Approximate values from a learned model for materials that may not exist (not simulated directly):

When a neutral La-site vacancy (V(La)) in La2SrSi3O10 (P21/m) (under lanthanum-rich conditions) is calculated with ML-r2SCAN meta-GGA, the ΔEf is 14.94 eV.
When a (010)-oriented surface of PdYGe (Pmmn) is calculated with ML-r2SCAN meta-GGA, the WF is 3.82 eV.
We ran ML-DD-RSH-CAM on a S antisite on the Y site (S(Y)) in CuYCaSe2S (Cmcm) (remark: further charges may be stable) and found that its E(0/1−) - E_VBM is 0.93 eV.
We ran ML-DD-RSH-CAM on a N-for-S substitution (N(S)) in Cu2ZnGeS4 (CZGS) (Pmn21) (remark: further charges may be stable) and found that its E(0/1−) - E_VBM is 1.34 eV.